Machine-learning estimates, not calculations

According to ML-estimated hybrid DFT (HSE06), Al on Ge's site next to interstitial K in diamond-cubic Ge [Fd-3m] has a binding energy (positive if they attract) (between neutral defects) of 1.16 eV. According to surrogate hybrid DFT (HSE06), aluminum on the lanthanum site adjacent to lithium on the lanthanum site in hexagonal La$_2$O$_3$ [P$\bar{3}$m1, No. 164] has a binding energy (positive if they attract) (Al_La(+1) + Li_La(0) → Al_La–Li_La(+1)) of 0.59 eV. According to surrogate hybrid DFT (HSE06), C on Si's site next to P on N's site in beta-Si3N4 [P63/m] has a binding energy (positive if they attract) (C_Si(-2) + P_N(0) → C_Si–P_N(-2)) of 2.49 eV. At the ML-estimated hybrid DFT (HSE06) level, iron on the gallium site adjacent to manganese on the gallium site in GaN (remark: shallow levels aren't counted) shows a transition level above valence band (+2/+1) of 0.22 eV. According to ML-predicted DFT (r2SCAN), H$_{\mathrm{i}}$ diffusion in α-quartz SiO$_2$ (1- charge state) has a migration barrier of 0.77 eV. At the estimated hybrid DFT (HSE06) level, zinc on the boron site adjacent to a nitrogen vacancy in cubic BN shows a binding energy (positive if they attract) (between neutral defects) of 6.82 eV. According to ML-DFT (r2SCAN), B migration by the interstitial mechanism in CaF2 [Fm-3m] (fluorite-type, charge +1) has a migration barrier of 0.96 eV. According to ML-estimated hybrid DFT (HSE06), a fluorine interstitial adjacent to a lithium interstitial in alpha-quartz GeO$_2$ has a binding energy (positive if they attract) (F_i(0) + Li_i(+1) → F_i–Li_i(+1)) of 0.4 eV. According to surrogate hybrid DFT (HSE06), fluorine on the sulfur site adjacent to hafnium on the molybdenum site in 2H-MoS$_2$ [P6$_3$/mmc, No. 194] has a binding energy (positive if they attract) (Fermi level at the conduction band's bottom) of 0.7 eV. At the surrogate hybrid DFT (HSE06) level, N migration by the vacancy mechanism in SiC [F-43m] (3C, on Si's site, paired with a vacancy of Si, charge +1) shows a migration barrier of 7 eV. At the estimated hybrid DFT (HSE06) level, aluminum on the tin site adjacent to titanium on the tin site in cassiterite (SnO$_2$) shows a binding energy (positive if they attract) (Al_Sn(0) + Ti_Sn(+1) → Al_Sn–Ti_Sn(+1)) of 0.47 eV. At the ML-predicted hybrid DFT (HSE06) level, a beryllium interstitial adjacent to a lithium interstitial in diamond (C) shows a binding energy (positive if they attract) (Fermi level at the valence band's top) of -0.52 eV. At the estimated hybrid DFT (HSE06) level, chlorine on the nitrogen site adjacent to a manganese interstitial in AlN (remark: shallow levels aren't counted) shows a transition level above valence band (+3/+2) of 1.94 eV. At the ML-estimated hybrid DFT (HSE06) level, sodium on the hafnium site adjacent to yttrium on the hafnium site in monoclinic HfO$_2$ shows a binding energy (positive if they attract) (Na_Hf(+1) + Y_Hf(0) → Na_Hf–Y_Hf(+1)) of 0.65 eV. According to surrogate hybrid DFT (HSE06), niobium on the tungsten site adjacent to a lithium interstitial in 2H-WSe$_2$ [P6$_3$/mmc, No. 194] has a binding energy (positive if they attract) (Fermi level at the conduction band's bottom) of 0.4 eV. According to ML-predicted hybrid DFT (HSE06), Li on Al's site next to Sc on Al's site in zinc-blende AlAs [F-43m] has a binding energy (positive if they attract) (Li_Al(-1) + Sc_Al(0) → Li_Al–Sc_Al(-1)) of 0.08 eV. According to estimated hybrid DFT (HSE06), Ag on Si's site next to Au on Si's site in diamond cubic Si [Fd-3m] has a binding energy (positive if they attract) (between neutral defects) of 1.72 eV. According to estimated hybrid DFT (HSE06), silicon on the zirconium site adjacent to a copper interstitial in ordered Hf$_{0.5}$Zr$_{0.5}$O$_2$ [Pc, No. 7] (an ordered alloy) has a binding energy (positive if they attract) (between neutral defects) of 1.24 eV. According to ML-estimated DFT (r2SCAN), Ga migration by the vacancy mechanism in NiSi [Pnma] (orthorhombic, on Si's site, paired with a vacancy of Si) has a migration barrier of 1.68 eV. At the estimated hybrid DFT (HSE06) level, silver on the zinc site adjacent to an oxygen vacancy in ZnO shows a binding energy (positive if they attract) (between neutral defects) of 1.59 eV. At the surrogate hybrid DFT (HSE06) level, tellurium on the oxygen site adjacent to a nitrogen vacancy in sinoite (Si$_2$N$_2$O) shows a binding energy (positive if they attract) (Fermi level at the conduction band's bottom) of 0.46 eV. At the surrogate DFT (r2SCAN) level, Zn$_{\mathrm{i}}$ diffusion in monoclinic ZrO$_2$ (neutral charge state) shows a migration barrier of 2 eV. According to surrogate hybrid DFT (HSE06), a hydrogen interstitial adjacent to a manganese interstitial in bixbyite Sc$_2$O$_3$ has a binding energy (positive if they attract) (between neutral defects) of 2.71 eV. According to ML-estimated hybrid DFT (HSE06), tantalum on the tin site adjacent to a tin vacancy in alpha-SnO [P4/nmm, No. 129] has a binding energy (positive if they attract) (between neutral defects) of 1.3 eV. At the ML-hybrid DFT (HSE06) level, sodium on the gallium site adjacent to an oxygen vacancy in monoclinic Ga$_2$O$_3$ shows a binding energy (positive if they attract) (Fermi level at mid-gap) of 2.47 eV. At the ML-hybrid DFT (HSE06) level, molybdenum on the aluminum site adjacent to molybdenum on the aluminum site in α-Al$_2$O$_3$ shows a binding energy (positive if they attract) (between neutral defects) of 0.83 eV. According to ML-hybrid DFT (HSE06), As on O's site next to Mn on Mg's site in MgO [Fm-3m] has a binding energy (positive if they attract) (Fermi level at the valence band's top) of -1.98 eV. At the ML-predicted hybrid DFT (HSE06) level, beryllium on the gallium site adjacent to iron on the indium site in CuAu-type In$_{0.5}$Ga$_{0.5}$As (an ordered alloy) (remark: shallow levels aren't counted) shows a transition level above valence band (0/-1) of 0.14 eV. At the ML-hybrid DFT (HSE06) level, B on In's site next to interstitial O in zinc-blende InP [F-43m] shows a binding energy (positive if they attract) (B_In(0) + O_i(0) → B_In–O_i(0)) of 0.45 eV. At the ML-predicted hybrid DFT (HSE06) level, a native titanium interstitial adjacent to a vanadium interstitial in tetragonal SrTiO$_3$ shows a binding energy (positive if they attract) (Ti_i(+2) + vanadium_i(0) + 2 e⁻ → Ti_i–vanadium_i(0)) of 0.55 eV. At the estimated hybrid DFT (HSE06) level, Si on Ga's site next to interstitial Ni in zinc-blende GaAs [F-43m] shows a binding energy (positive if they attract) (Fermi level at the conduction band's bottom) of 0.1 eV. According to surrogate hybrid DFT (HSE06), Cl migration by the vacancy mechanism in Y2O3 [Ia-3] (bixbyite, on O's site, paired with a vacancy of O, charge +3) has a migration barrier of 1.74 eV.